a-SiSe (atomic ratio Si:Se = 4:96) by ML-r2SCAN+rVV10 (remark: a learned potential made the glass) => energy of formation 0.0 eV atom⁻¹
a-Ta–Nb–Zr–Te–O (12.1 at.% Ta, 6.4 at.% Nb, 6.1 at.% Zr, 5.7 at.% Te and 69.7 at.% O) by ML-r2SCAN+rVV10 (remark: a learned potential made the glass) => energy of formation -2.8 eV atom⁻¹
a-Al–Nb–Sr–O (20.5 at.% Al, 10.1 at.% Nb, 6.7 at.% Sr and 62.7 at.% O) by ML-r2SCAN+rVV10 (remark: a learned potential made the glass) => energy of formation -3.1 eV atom⁻¹
a-GeTeSeS (atomic ratio Ge:Te:Se:S = 24:60:11:5) by ML-r2SCAN+rVV10 (remark: a learned potential made the glass) => energy of formation 0.0 eV atom⁻¹
a-SnGeAsTe (atomic ratio Sn:Ge:As:Te = 47:9:9:35) by ML-r2SCAN+rVV10 (remark: a learned potential made the glass) => energy of formation 0.0 eV atom⁻¹
a-Si–Bi–O (25.5 at.% Si, 9.4 at.% Bi and 65.1 at.% O) by ML-r2SCAN+rVV10 (remark: a learned potential made the glass) => energy of formation -2.6 eV atom⁻¹
a-Al32.6Sn4.7Hf1.6O61.2 by ML-r2SCAN+rVV10 (remark: a learned potential made the glass) => energy of formation -3.0 eV atom⁻¹
amorphous Al62Si29Hf9 oxynitride with 50% N by ML-r2SCAN+rVV10 (remark: a learned potential made the glass) => energy of formation -2.2 eV atom⁻¹
amorphous Al53La25Ce16Ca6 oxide by ML-r2SCAN+rVV10 (remark: a learned potential made the glass) => energy of formation -3.3 eV atom⁻¹
CoTaFeCu metallic glass (atomic ratio Co:Ta:Fe:Cu = 56:23:16:5) by ML-r2SCAN (remark: a learned potential made the glass) => energy of formation 0.1 eV atom⁻¹
amorphous Bi59Fe41 oxide by ML-r2SCAN+rVV10 (remark: a learned potential made the glass) => energy of formation -1.5 eV atom⁻¹
amorphous Ge88Mg12 oxide by ML-r2SCAN+rVV10 (remark: a learned potential made the glass) => energy of formation -1.8 eV atom⁻¹
amorphous Hf40La35W25 oxide by ML-r2SCAN+rVV10 (remark: a learned potential made the glass) => energy of formation -3.3 eV atom⁻¹
amorphous Si90Al10 oxynitride with 76% N by ML-r2SCAN+rVV10 (remark: a learned potential made the glass) => energy of formation -1.5 eV atom⁻¹
a-Si19.7Hf13.7O66.7 by ML-r2SCAN+rVV10 (remark: a learned potential made the glass) => energy of formation -3.2 eV atom⁻¹
amorphous Bi74Ba20Hf6 oxide by ML-r2SCAN+rVV10 (remark: a learned potential made the glass) => energy of formation -1.8 eV atom⁻¹
amorphous Ge28Ga20Te52 by ML-r2SCAN+rVV10 (remark: a learned potential made the glass) => energy of formation -0.1 eV atom⁻¹
Co32H56Ni12 glass by ML-r2SCAN (remark: a learned potential made the glass) => energy of formation 0.0 eV atom⁻¹
a-Ca–Si–Al–B–O (12 at.% Ca, 11.6 at.% Si, 11.2 at.% Al, 5.2 at.% B and 59.9 at.% O) by ML-r2SCAN+rVV10 (remark: a learned potential made the glass) => energy of formation -3.1 eV atom⁻¹
amorphous La50Si37Ti13 oxide by ML-r2SCAN+rVV10 (remark: a learned potential made the glass) => energy of formation -3.5 eV atom⁻¹
a-Hf3H2 (ρ = 2.042 g/cm³) by ML-r2SCAN+rVV10 (remark: a learned potential made the glass) => energy of formation -0.4 eV atom⁻¹
amorphous Ba54Co40La6 oxide by ML-r2SCAN+rVV10 (remark: a learned potential made the glass) => energy of formation -2.5 eV atom⁻¹
a-WTaBN (atomic ratio W:Ta:B:N = 44:8:39:9) by ML-r2SCAN (remark: a learned potential made the glass) => energy of formation -0.1 eV atom⁻¹
a-TaSiNH (atomic ratio Ta:Si:N:H = 39:18:15:28, ρ = 2.638 g/cm³) by ML-r2SCAN+rVV10 (remark: a learned potential made the glass) => energy of formation -0.2 eV atom⁻¹